formula, symmetry, functional, R at λ = 650 nm [%]
In3PN5, "I4/mcm, No. 140", ML-r2SCAN, 14.0
Ti2NbGe2, P4/mbm, ML-r2SCAN, 50.6
V3Ga2, "C2/c, No. 15", ML-r2SCAN, 54.3
Ba2Fe3GeAl4, "P-4m2, No. 115", ML-r2SCAN, 51.7
Rh4Zn, "I4/m, No. 87", ML-r2SCAN, 75.6
ZrZnMn6, P-6m2, ML-r2SCAN, 54.8
Zn2In2Si, C2/c, ML-r2SCAN, 74.9
BaSr4Sn7Ir6Au2, "P-4m2, No. 115", ML-r2SCAN, 54.1
Ba7LiMg4C2N2, Cmcm, ML-r2SCAN, 40.5
CaPtAl3, Pnma, ML-r2SCAN, 56.6
La2Ag2In, "Immm, No. 71", ML-r2SCAN, 61.3
Pd3Y4Bi, I4/mmm, ML-r2SCAN, 48.3